Estimates, from a fitted model

For each compound: ML-estimated energy gap [eV]; ML-estimated highest phonon frequency [cm^-1]; ML-estimated thermal conductivity [W/m·K]; ML-estimated formation enthalpy [eV/atom]; ML-estimated volume per atom [Å³]
Ag0.5917Cu0.0183Ga0.625Ge0.385S2 | 2.74, 410, 0.77, -0.61, 21.7
In2FeSe1.4S2.6 | 1.32, 350, 2.05, -0.67, 23.9
As6Mg2PdO8 (No. 225) | 2.79, 750, 3.33, -1.49, 15.37
BaLa2NiS5 | 1.37, 380, 1.05, -2.01, 23.6
Na0.98Li2Ag0.02N | 1.90, 650, 4.58, -0.31, 13.36
KYSe2 | 3.27, 200, 3.20, -2.02, 28.6
Cs0.92Rb0.08P3S2O12 | 6.16, 1300, 2.02, -2.01, 15.15
MnCdS2 | 2.80, 310, 3.57, -0.88, 23.1